# Surrogate-model predictions for known or invented materials (not first-principles results)

Formula  Symmetry  Functional  Atomisation energy per atom [eV per atom]
La2Ni3RuGe4  No. 115  ML-r2SCAN meta-GGA  5.09
Y4GaCSb  No. 63  ML-r2SCAN meta-GGA  5.03
Y2MnAuAl4  C2  ML-r2SCAN meta-GGA  4.23
C14H16CdN2O6  P21/c  ML-r2SCAN+rVV10  4.86